Properties predicted by machine learning for materials that may not exist (not simulated directly).

Calculations on In4Te3 [#58] (temperature: 300) with ML-DFT-r2SCAN yield an isotropic average of the lattice thermal conductivity tensor at 300 K without isotopic disorder (phonon Boltzmann equation, r2SCAN meta-GGA) of 0.59 W m-1 K-1.
With ML-DFT-r2SCAN, we obtain for Ba3Sb2P4 [#2] (300 K) a κL (isotopically pure) of 1.06 W m-1 K-1.
With ML-DFT-r2SCAN, we obtain for ordered Ga0.875In0.125As [#216] an isotropic average of the lattice thermal conductivity tensor at 300 K without isotopic disorder (phonon Boltzmann equation, r2SCAN meta-GGA) of 26.2 W m-1 K-1.
Calculations on Li4Pr2BeSiO8 [#123] (300 K) with ML-DFT-r2SCAN yield a κL (isotopically pure) of 4.0 W m-1 K-1.
With ML-DFT-r2SCAN, we obtain for NdBi2O4Cl [#123] (300 K) a κL (isotopically pure) of 5.8 W m-1 K-1.
With ML-DFT-r2SCAN, we obtain for NiGeF6 [#1] (300 K) a κL (isotopically pure) of 6.9 W m-1 K-1.
Calculations on Ba2MnGaO5 [Ima2] (at 300 K) with ML-r2SCAN+U yield a κL (isotopically pure) of 2.91 W m-1 K-1.
Calculations on NaCdBO3 [#2] with ML-DFT-r2SCAN yield an isotropic average of the lattice thermal conductivity tensor at 300 K without isotopic disorder (phonon Boltzmann equation, r2SCAN meta-GGA) of 3.06 W m-1 K-1.
With ML-r2SCAN+rVV10, we obtain for Fr2Pd3Te4 [#69] (temperature: 300) an isotropic average of the lattice thermal conductivity tensor at 300 K without isotopic disorder (phonon Boltzmann equation, r2SCAN meta-GGA) of 0.71 W m-1 K-1.
With ML-DFT-r2SCAN, we obtain for C9H14N2O2 [#15] (300 K) a κL (isotopically pure) of 1.61 W m-1 K-1.
Calculations on ordered Mg0.5Hg0.25Zn0.25S [#82] with ML-DFT-r2SCAN yield an isotropic average of the lattice thermal conductivity tensor at 300 K without isotopic disorder (phonon Boltzmann equation, r2SCAN meta-GGA) of 3.5 W m-1 K-1.
Calculations on Pd3Cl2Ge3P6 [#129] (300 K) with ML-DFT-r2SCAN yield a κL (isotopically pure) of 3.11 W m-1 K-1.
With ML-r2SCAN+rVV10, we obtain for Ca5PtS4 [#139] (300 K) a κL (isotopically pure) of 9.4 W m-1 K-1.
Calculations on ZnInAsS [R3m] with ML-r2SCAN+rVV10 yield an isotropic average of the lattice thermal conductivity tensor at 300 K without isotopic disorder (phonon Boltzmann equation, r2SCAN meta-GGA) of 8.7 W m-1 K-1.
Calculations on Cs3WF7 [#127] (300 K) with ML-r2SCAN+U yield a κL (isotopically pure) of 0.59 W m-1 K-1.
Calculations on Ag2HgSiO3S [Cm] with ML-DFT-r2SCAN yield an isotropic average of the lattice thermal conductivity tensor at 300 K without isotopic disorder (phonon Boltzmann equation, r2SCAN meta-GGA) of 0.56 W m-1 K-1.
With ML-r2SCAN+U, we obtain for Sc2VAsO8 [#31] (300 K) a κL (isotopically pure) of 6.7 W m-1 K-1.
Calculations on Y3Mg3Al5TeS16 [#1] with ML-r2SCAN+rVV10 yield an isotropic average of the lattice thermal conductivity tensor at 300 K without isotopic disorder (phonon Boltzmann equation, r2SCAN meta-GGA) of 1.34 W m-1 K-1.
Calculations on CaNd2O4 [#227] with ML-DFT-r2SCAN yield an isotropic average of the lattice thermal conductivity tensor at 300 K without isotopic disorder (phonon Boltzmann equation, r2SCAN meta-GGA) of 10.6 W m-1 K-1.
With ML-r2SCAN+rVV10, we obtain for ordered Mg0.25Zn0.25Hg0.5Te0.6Se0.4 [#82] (300 K) a κL (isotopically pure) of 0.52 W m-1 K-1.
Calculations on MgPd2Cl6 [#122] with ML-DFT-r2SCAN yield an isotropic average of the lattice thermal conductivity tensor at 300 K without isotopic disorder (phonon Boltzmann equation, r2SCAN meta-GGA) of 1.56 W m-1 K-1.
With ML-DFT-r2SCAN, we obtain for Ba2HgWO6 [#225] an isotropic average of the lattice thermal conductivity tensor at 300 K without isotopic disorder (phonon Boltzmann equation, r2SCAN meta-GGA) of 1.75 W m-1 K-1.
Calculations on Ga4GeO8 [#37] (300 K) with ML-DFT-r2SCAN yield a κL (isotopically pure) of 11.3 W m-1 K-1.
With ML-DFT-r2SCAN, we obtain for Cu2InO4 [C2/c] (at 300 K) a κL (isotopically pure) of 13.2 W m-1 K-1.
Calculations on KLiSeF6 [P312] (at 300 K) with ML-DFT-r2SCAN yield a κL (isotopically pure) of 1.17 W m-1 K-1.
Calculations on KLaSe2 [P1] with ML-DFT-r2SCAN yield an isotropic average of the lattice thermal conductivity tensor at 300 K without isotopic disorder (phonon Boltzmann equation, r2SCAN meta-GGA) of 1.84 W m-1 K-1.
Calculations on ordered Rb4.5Na0.5CuO3 [#12] (300 K) with ML-DFT-r2SCAN yield a κL (isotopically pure) of 0.70 W m-1 K-1.
With ML-DFT-r2SCAN, we obtain for HgMn2S3 [#9] an isotropic average of the lattice thermal conductivity tensor at 300 K without isotopic disorder (phonon Boltzmann equation, r2SCAN meta-GGA) of 1.23 W m-1 K-1.
With ML-DFT-r2SCAN, we obtain for Al4(P2S6)3 [#5] (temperature: 300) an isotropic average of the lattice thermal conductivity tensor at 300 K without isotopic disorder (phonon Boltzmann equation, r2SCAN meta-GGA) of 5.4 W m-1 K-1.
With ML-DFT-r2SCAN, we obtain for CdZnSe2 [I-42d] an isotropic average of the lattice thermal conductivity tensor at 300 K without isotopic disorder (phonon Boltzmann equation, r2SCAN meta-GGA) of 6.1 W m-1 K-1.
Calculations on Sr3NpGeC2O12 [#148] (300 K) with ML-DFT-r2SCAN yield a κL (isotopically pure) of 2.00 W m-1 K-1.
Calculations on ordered Sr2Ge0.5Sn0.5 [#166] (300 K) with ML-DFT-r2SCAN yield a κL (isotopically pure) of 2.34 W m-1 K-1.